Within ML-r2SCAN meta-GGA, the amorphous SiO₂/HfO₂ interface with 10.9×10¹⁴ cations per cm² (50% La, 50% Ra) added as an oxide layer (remark: a learned potential made the glass; this method failed a lab check; the HfO2 is largely crystalline) is found to have a gate threshold voltage shift of -0.917 V. Within an ML model of a dielectric-dependent hybrid+SOC, BiScO3/LaSc0.25Lu0.75O3 on Ba0.5Ca0.5ZrO3(001) (remark: this method failed a lab check) is found to have a valence band lineup (BiScO₃ measured from LaSc₀.₂₅Lu₀.₇₅O₃) of 0.38 eV.